{"formula": "TaIr/InAs(110)", "xc": "ML-r²SCAN with HSE06 band edges", "remark": "this method failed a lab check", "ΦBn [eV]": -0.48}
{"formula": "Ni2Ge/Si(111), with segregated Ca", "xc": "ML-r²SCAN with HSE06 band edges", "remark": "this method failed a lab check", "ΦBn [eV]": 0.37}
{"formula": "VNi2/AlSb(110)", "xc": "ML-r²SCAN with HSE06 band edges", "remark": "this method failed a lab check", "ΦBn [eV]": 0.87}
{"formula": "WB2/GaN(0001)", "xc": "ML-r²SCAN with HSE06 band edges", "remark": "this method failed a lab check", "ΦBn [eV]": 1.41}
{"formula": "VRh/β-Ga2O3(001)", "xc": "ML-r²SCAN with HSE06 band edges", "remark": "this method failed a lab check", "ΦBn [eV]": 0.14}
{"formula": "CaAg on β-Ga2O3(010)", "xc": "ML-r²SCAN with HSE06 band edges", "remark": "this method failed a lab check", "ΦBn [eV]": 0.19}
{"formula": "LaPd5/F-terminated diamond(110)", "xc": "ML-r²SCAN with HSE06 band edges", "remark": "this method failed a lab check", "ΦBn [eV]": 0.47}
{"formula": "Nb3Ga2/SiGe(110)", "xc": "ML-r²SCAN with HSE06 band edges", "remark": "this method failed a lab check", "ΦBn [eV]": 0.53}